Estimates for ideal, clean interfaces

[ML-r2SCAN+rVV10] P6/mmm SrPd5(0001) on Pm-3m VRh3(111): ideal work of separation = 4.2 J m⁻²
[ML-r2SCAN+rVV10] P6/mmm MgB2(10-11) on F-43m AlSb(111)B (remark: this method failed a lab check: work of separation): ideal work of separation = 1.3 J m⁻²
[ML-r2SCAN+rVV10] K2MgH4(001) with a Sc2C(0001) overlayer (remark: this method failed a lab check: work of separation): ideal work of separation = 0.4 J m⁻²
[ML-r2SCAN+rVV10] TiSi(001) with a CoSi2(110) overlayer: ideal work of separation = 2.8 J m⁻²